Q: What does ML-r²SCAN+rVV10 with HSE06 band edges give for orthorhombic La4O4Se3(100) deposited on cation-ordered rock-salt Li3NbO4(110)?
A: The valence band lineup (La4O4Se3 measured from Li3NbO4) is 2.38 eV.

Task: estimate the ML-DFT-r2SCAN result for Ti2AuB in Cmcm.
Answer: shear modulus 73 GPa

Q: What does ML-DFT-r2SCAN give for LaSi3 in #123?
A: The electrical resistivity at 300 K is 32.8 μΩ cm.

Q: What does ML-DFT-r2SCAN give for Ti2VZn in #123?
A: The estimated bandgap energy is 0.00 eV.

Q: What does an ML model of a dielectric-dependent hybrid+SOC give for BiGaO3/KNbO3, pseudomorphic on NdGaO3(001) (remark: this method failed a lab check)?
A: The valence band lineup (BiGaO3 measured from KNbO3) is 0.88 eV.

Q: What does ML-HSE06+SOC give for In0.1875Al0.125Ga0.6875As0.625P0.375/Hg0.5Zn0.5S0.625Se0.375, pseudomorphic on Ge(110) (remark: this method failed a lab check)?
A: The conduction band lineup (Hg0.5Zn0.5S0.625Se0.375 measured from In0.1875Al0.125Ga0.6875As0.625P0.375) is -0.91 eV.

Q: What does ML-r²SCAN+rVV10 give for the C6H8CdI2Rh4(1 0 0) surface in #15 (from the bulk band edges)?
A: The VBM depth below vacuum is 4.71 eV.

Task: estimate the ML-DFT-PBEsol result for the (102) surface of Ca5Ag2H8 in I4/mmm.
Answer: specific surface energy 0.62 J/m2

Task: estimate the ML-DD-RSH-CAM result for H at an interstitial site in Si in #227 (remark: further charges may be stable).
Answer: (0/1+) defect level above the top of the valence band 0.75 eV

Task: estimate the ML-r²SCAN with HSE06 band edges result for Rh on As's site in AlAs in F-43m (remark: further charges may be stable).
Answer: (1−/0) defect level above the top of the valence band 1.19 eV

Q: What does ML-r²SCAN+rVV10 give for Sr2MnS3 in Pnma?
A: The shear modulus is 30.6 GPa.

Task: estimate the ML-RPBE result for the (013) surface of TaMnRhPt in Pmmm.
Answer: OH adsorption energy (RPBE) -1.10 eV